Pt(111)/SiO₂(110) (rutile structure)
functional: ML-r2SCAN+rVV10 with HSE06 band edges
electron Schottky barrier: 4.14 eV